Surrogate-model predictions for materials that may not exist.

Formula & Symmetry & Method & Remark & Result \\
\hline
W$_6$MnSi & R3m & ML-r²SCAN+rVV10 & - & predicted electronic band gap 0.0 eV \\
NaGaGeSe$_4$(010) surface & I222 & ML-DFT (r2SCAN) & - & E$_{vac}$ − E$_{VBM}$ 6.1 eV \\
RbFe$_3$Y$_3$(10$\bar{1}$0) surface & P6$_3$/m & ML-r²SCAN+rVV10 & - & electron work function 2.5 eV \\
Pd$_2$FeTeO$_6$ & P1 & ML-r²SCAN+U & - & effective mass of electrons 1.7 m_e \\
amorphous Fe77Nb10Ta10Y3 & - & ML-DFT (r2SCAN) & a learned potential made the glass & formation energy 0.1 eV atom⁻¹ \\
TaPd3 on Ge(001) & - & ML-r²SCAN with HSE06 band edges & this method failed a lab check & φ$_{Bn}$ 0.6 eV \\
Al6AsP5 & Cm & ML-r²SCAN+rVV10 & - & predicted electronic band gap 1.9 eV \\
Mn$_2$VCoRu$_2$ & Pmmn & ML-DFT (r2SCAN) & - & predicted electronic band gap 0.0 eV \\